Learned estimates of DFT results:

monoclinic Ba2PdGe (space group P2_1/m, monoclinic) / ML-r2SCAN / K0 31.2 GPa
Ga2AsP(110)–ErAu interface / ML-r2SCAN with HSE06 band edges (remark: this method failed a lab check; 4f levels left out) / n-type SBH 0.90 eV
monoclinic BiIn2Al(BO3)4 (space group C2, monoclinic), Al/In site exchange, charge: 0 / ML-r2SCAN / E_f (close antisite pair) 0.22 eV
amorphous SiO2/HfO2 with a dipole layer of Tm oxide (3.6×10¹⁴ cations/cm²) / ML-r2SCAN (remark: a learned potential made the glass; this method failed a lab check; the HfO2 is largely crystalline) / threshold voltage shift -0.244 V